Estimates, from a fitted model

For each compound: ML-estimated indentation hardness [GPa]; ML-estimated thermal conductivity [W/m·K]; ML-estimated volume per atom [Å³]; ML-estimated bulk modulus [GPa]; ML-estimated Debye temperature [K]
Ti$_{0.1}$Hf$_{0.9}$C (Fm$\bar{3}$m) 29, 30.6, 12.54, 240, 573
Na$_{2}$Mn$_{3}$Ti$_{3}$RuO$_{12}$ 7.2, 2.29, 11.18, 141, 512
TiO12 2.0, 1.87, 14.53, 13.6, 290
Co$_{2}$ZnSi (Fm$\bar{3}$m) 7.2, 71, 11.29, 194, 516
Pd$_{3}$Ge$_{4}$ (Immm) 4.5, 23.8, 16.58, 123, 278
Ba$_{0.2}$Mg$_{0.8}$SiN$_{2}$Yb$_{0.02}$O$_{0.03}$ 16, 8.1, 11.54, 164, 712
EuAuAl$_{4}$ (Cmcm) 4.8, 19.7, 19.77, 80, 316
NaAg3Se2 0.49, 0.356, 21.9, 43.2, 170
BaAl2Sn2 2.7, 3.43, 28.3, 46.1, 245
Zr$_{2}$BSe (P6$_{3}$/mmc) 9, 20.1, 17.25, 140, 412
MoC 23, 130, 10.25, 351, 756
Nb$_{17}$S$_{31}$ 3.9, 10.7, 19.29, 57, 299
SrYCuSe$_{3}$ 2.3, 1.39, 24.2, 52, 238
Hf$_{5}$NiSn$_{3}$ 5.1, 8.4, 20.3, 128, 278
Mo2O20Sc5Tb3Tl4 5.2, 1.29, 14.26, 102, 333
SnGeP2 3.9, 11.9, 21.5, 53, 289